Estimates for ideal, clean interfaces

Compound, Functional, Remark, Work of separation [J m⁻²]
cubic YSe(100)/marcasite-type NiSb2(101), ML-predicted r2SCAN+rVV10, -, 1.44
orthorhombic SrSn(010)/δ-Ni2Si(101), ML-predicted r2SCAN+rVV10, -, 1.64
cubic MgAu(100)/hexagonal Hf5Ge3(10-10), ML-predicted r2SCAN+rVV10, -, 3.2
Pm-3m LaMg(110) on Pnma YScO3(100), ML-predicted r2SCAN+rVV10, this method failed a lab check: work of separation, 1.85
cubic TbHg(100)/SiO2(100) [I-42d], ML-predicted r2SCAN+rVV10, this method failed a lab check: work of separation, 3.08
anti-ThCr2Si2-type Gd2BiO2(001)/hexagonal Sc5Ge3(10-10), ML-predicted r2SCAN+rVV10, -, 2.32
fcc Co(111)/rhombohedral SrSn2As2(0001), ML-predicted r2SCAN+rVV10, -, 1.49
tetragonal SnO(001)/perovskite CaSnO3(001), ML-predicted r2SCAN+rVV10, -, 0.58
fcc Ni(111)/tetragonal NbP(103), ML-predicted r2SCAN+rVV10, -, 3.69
orthorhombic SrHfO3(010)/tetragonal BaMoO4(001), ML-predicted r2SCAN+rVV10, -, 1.47
Pmmn Cu3Ge(001) on Pnma Ni3B(010), ML-predicted r2SCAN+rVV10, -, 4.39
tetragonal Nb4N5(001)/tetragonal AcOBr(001), ML-predicted r2SCAN+rVV10, this method failed a lab check: work of separation, 0.39